Rough figures, taken from calculations and perturbed at random.

The migration barrier (in all three dimensions) obtained with approximate HSE06 for vacancy-mediated Mg diffusion on the B sublattice in cubic boron nitride (BN) (No. 216, zinc-blende, q = -4) (remark: The guest and the vacancy have formal charges of one sign, so they may repel, and be kept together only by the definition) is 3.72 eV.
In the approximate r2SCAN description of Cl as an interstitial at the interface of Si0.5Ge0.5 on Si(110) (1.19×10¹⁴ per cm²) (remark: the alloy is an ordered stand-in), the energy relative to the main interface site (as an interstitial, in the interior of Si) is 0.2 eV.
In approximate r2SCAN+rVV10, the work of separation associated with tetragonal Si3Ge(112) [diamond structure (110)] on top of tetragonal Cu2S(100) is about 1.1 J/m².
Next is Ca on Ga's site next to Zn on Ga's site in wurtzite GaN (P63mc), where approximate HSE06 puts the binding energy (positive if they attract) (between neutral defects) at 0.36 eV.
The table lists the approximate r2SCAN+rVV10 with HSE06 band edges conduction offset (film less substrate) for a rhombohedral NaErS2(0001)/hexagonal PbI2(0001) [4H polytype] junction (remark: 4f levels left out) as about 3.41 eV.
Q: What is the approximate PBE0 transition level above valence band (-2/-3) for O_N-O_N in β-trisilicon tetranitride (remark: the host may rearrange around O_N–O_N(-2); some electrons of O_N–O_N(-3) may be the host's own)? A: about 6.06 eV.
As for the Si0.5Ge0.5/Si(110) heterojunction with Mg on an interfacial Ge or Si site (1.19×10¹⁴ cm⁻²) (remark: another sort of site lies lower; the alloy is an ordered stand-in), the segregation energy (from the interior of Si0.5Ge0.5) with approximate HSE06 comes out at about 0.04 eV.
Using approximate PBE0, we find that the binding energy (positive if they attract) (Ca_Al(0) + Ti_Al(+1) → Ca_Al–Ti_Al(+1)) for Ti_Al-Ca_Al in alpha-aluminium oxide is about 0.47 eV.
Approximate HSE06 puts the top of the highest hop in which the guest moves for Ca migration by the vacancy mechanism in MgO (Fm-3m, rock-salt, on Mg's site, paired with a vacancy of Mg, charge -2) at 2.56 eV.
We consider In_Sn-F_O in alpha-tin(II) oxide, for which the approximate HSE06 binding energy (positive if they attract) (between neutral defects) is 1.0 eV.
The value we adopt for the approximate PBE0 transition level above valence band (0/-1) of the Zr_Si defect in β-trisilicon tetranitride is 4.90 eV.
The predicted migration barrier (in all three dimensions) for diffusion of interstitial Mn in tetragonal strontium titanium oxide (SrTiO3) (No. 140, tetragonal, q = +3, unpaired electrons: 4), using approximate HSE06, is 1.5 eV.
The approximate r2SCAN with HSE06 band edges functional places the hole barrier for crystalline Hf3Nb on amorphous ZrO2 with 2 O/nm² between them (remark: a learned potential made the glass; doubtful) at about 4.16 eV.
